Estimates for ideal, clean interfaces

With ML-r2SCAN+rVV10, we obtain for P-3m1 CaMg2Sb2(0001) on C2/c Nb2O5(100) a work of separation of 0.9 J m⁻².